Estimates, from a fitted model

# ML-estimated melting temperature T_m [K]; ML-estimated highest optical phonon frequency [meV]; ML-estimated energy of formation [eV/atom]; ML-estimated shear modulus [GPa]
InS3B, 1100 120 -0.62 19.4
Co3Ru2F15, 810 77 -2.06 23.5
ZnEuGeSe4 (Ama2), 1200 34 -1.09 19.4
AsTe3Tl3, 570 24 -0.22 5.7
NaHg1.98Si0.02, 600 20 -0.26 10.3
Ga2Si2S7, 1100 76 -0.88 17.7
Al2In6Si7O26, 1900 140 -2.70 69
Cl6GdRb3, 1000 31 -2.41 8.3
KBi, 820 16 -0.44 8.0
LiPrFeS3, 1300 49 -1.55 29.9
SiGe6O8, 970 110 -1.71 25.7
Hf3Hg, 1900 24 -0.19 64
tungsten(IV) fluoride (WF4), 700 84 -2.44 23.2
FFe2, 1300 47 -0.99 37.2
Te3S, 650 32 -0.01 14.3
CuIn0.4Al0.6Se2, 1300 45 -0.67 25.7